formula	space group	system	functional	remark	result
Ba2PdBi5	I4mm	-	ML-r²SCAN+rVV10	-	bulk modulus 40 GPa
Mg$_{3}$NF$_{3}$(210) surface	No. 221	from the bulk band edges	ML-r²SCAN	-	ionization potential 5.4 eV
Ca$_{3}$CdGaSb$_{3}$(100) surface	No. 2	-	ML-r²SCAN	-	ionization potential 3.8 eV
Ca$_{9}$Y$_{3}$Zr$_{5}$Zn$_{15}$	No. 123	-	ML-r²SCAN, quasi-harmonic to first order	-	mean linear thermal expansion at 300 K by r2SCAN 15 10⁻⁶/K
InAs0.4375P0.5625/Hg0.25Mg0.75S0.875Te0.125 on GaAs0.0625Sb0.9375(001)	-	-	ML-HSE06 + SOC	this method failed a lab check	electron barrier from the first layer into the second 0.5 eV
crystalline TaC/a-Al$_{2}$O$_{3}$	-	-	ML-r²SCAN	a learned potential made the glass	unrelaxed work of separation 1.4 J/m²
PbMoO4	I41/a	(101) surface	ML-r²SCAN	-	ionization potential 6.2 eV
Mn$_{35}$Fe$_{5}$Si$_{7}$SnH$_{16}$	No. 140	Mn diffusion via vacancies, path: the easiest	ML-r²SCAN on a learned potential's paths	-	migration barrier 1.2 eV
Ba$_{6}$Ca$_{2}$As$_{2}$Te$_{5}$	No. 166	-	ML-r²SCAN+rVV10	-	hole mass 1.1 m_e
MgCd3O4	P-43m	Tm on Cd's site	ML-HSE06	further charges may be stable; 4f levels left out	transition level above valence band (+1/0) 1.8 eV
Ti$_{12}$Mn$_{4}$Si$_{3}$N$_{8}$	No. 139	-	ML-r²SCAN	-	resistivity at 300 K 61 μΩ cm
EuSi$_{2}$ contact to SiGe(110)	-	-	ML-r²SCAN with HSE06 band edges	this method failed a lab check	electron barrier 0.8 eV
AlTi/a-SiO$_{2}$	-	-	ML-r²SCAN	a learned potential made the glass; this method failed a lab check	effective work function 4.0 eV
tetragonal HfSiS(001)/rhombohedral YOF(0001)	-	-	ML-r²SCAN+rVV10 with HSE06 band edges	this method failed a lab check	electron barrier 3.6 eV
HfFeSi$_{3}$	No. 65	-	ML-r²SCAN	-	formation energy -0.4 eV/atom
Th$_{5}$Sc$_{9}$Ta$_{3}$Re$_{9}$(013) surface	No. 38	-	ML-r²SCAN	-	work function 3.2 eV
WC-type MoP(10$\bar{1}$1)/TiO$_{2}$(112) [I4$_{1}$/amd] stack	-	-	ML-r²SCAN+rVV10	this method failed a lab check	work of separation 1.4 J/m²
Pd$_{4}$Mo$_{3}$Ge	No. 229	neutral Pd vacancy defect, Pd-rich growth conditions	ML-r²SCAN	-	formation energy 1.5 eV
Cmcm TiSi2(010) on Pmc21 InGaN2(010) [wurtzite (10-10)]	-	-	ML-r²SCAN+rVV10 with HSE06 band edges	this method failed a lab check	electron barrier -0.2 eV
Sc3ZrCo8	P4/mmm	(001) surface	ML-r²SCAN	-	work function 3.3 eV
a-Ga$_{11}$Si$_{4}$As$_{3}$Te$_{82}$ (at.%)	-	-	ML-r²SCAN+D3	a learned potential made the glass	formation energy 0.0 eV/atom
CsBaCaH$_{3}$S(110) surface	No. 107	from the bulk band edges	ML-r²SCAN	-	ionization potential 4.4 eV
rhombohedral Ga$_{2}$O$_{3}$(10$\bar{1}$1)/defect chalcopyrite ZnIn$_{2}$Te$_{4}$(100) stack	-	-	ML-r²SCAN+rVV10	this method failed a lab check	work of separation 0.5 J/m²
Zr$_{16}$Co$_{2}$As$_{17}$	No. 164	-	ML-r²SCAN	-	bulk modulus 127 GPa